Estimates from a network trained on simulations for known or invented materials (not calculations):

amorphous SiO2/HfO2 with a mixed-oxide dipole layer (75% Ta, 25% C) by ML-r2SCAN meta-GGA (remark: a learned potential made the glass; this method failed a lab check; the HfO2 is largely crystalline) → threshold shift -0.316 V
amorphous SiO2/HfO2 with an oxide layer of 75% Ti and 25% Tl by ML-r2SCAN meta-GGA (remark: a learned potential made the glass; this method failed a lab check; the HfO2 is largely crystalline) → threshold shift -0.349 V
amorphous SiO2/HfO2 with a mixed-oxide dipole layer (75% Tl, 25% Ba) by ML-r2SCAN meta-GGA (remark: a learned potential made the glass; this method failed a lab check; the HfO2 is largely crystalline) → threshold shift -1.244 V
amorphous SiO2/HfO2 with an oxide layer of 75% Ca and 25% Tm by ML-r2SCAN meta-GGA (remark: a learned potential made the glass; this method failed a lab check; the HfO2 is largely crystalline) → threshold shift -0.739 V
amorphous SiO2/HfO2 with an oxide layer of 75% Zr and 25% Pr by ML-r2SCAN meta-GGA (remark: a learned potential made the glass; this method failed a lab check; the HfO2 is largely crystalline) → threshold shift -0.240 V
amorphous SiO2/HfO2 with an oxide layer of Rb, at 10.9×10¹⁴ cations/cm² by ML-r2SCAN meta-GGA (remark: a learned potential made the glass; this method failed a lab check; the HfO2 is largely crystalline) → threshold shift -2.192 V
amorphous SiO2/HfO2 with a mixed-oxide dipole layer (75% Ag, 25% Sm) by ML-r2SCAN meta-GGA (remark: a learned potential made the glass; this method failed a lab check; the HfO2 is largely crystalline) → threshold shift -0.882 V
amorphous SiO2/HfO2 with an oxide layer of 75% Nb and 25% Ga by ML-r2SCAN meta-GGA (remark: a learned potential made the glass; this method failed a lab check; the HfO2 is largely crystalline) → threshold shift -0.093 V